Calculated results with some random noise added

{"formula": "alpha-quartz silicon(IV) oxide", "sg": "P3_221", "case": "vacancy-Ge pair (v_O–Ge_Si)", "xc": "approximate hybrid DFT (HSE06)", "remark": "the host may rearrange around Ge_Si–v_O(-2)", "transition level above valence band (-1/-2) [eV]": 7.26}
{"formula": "HfZrO4", "sg": "Pc", "case": "Y on Hf's site, an ordered alloy", "xc": "approximate hybrid DFT (HSE06)", "remark": "the host may rearrange around Y_Hf(+1)", "transition level above valence band (+1/0) [eV]": 0.45}